Machine-learning estimates, not calculations

Calculations on P6/mmm NbAu2(10-10) on P21/c Pb2O3(10-2) with ML-r2SCAN+rVV10 (remark: this method failed a lab check: work of separation) yield a work of interfacial separation of 3.72 J/m². With ML-r2SCAN+rVV10, we obtain for HfSi(110) (Pnma) on SrO(100) (Fm-3m) (remark: this method failed a lab check: work of separation) a work of interfacial separation of 1.08 J/m².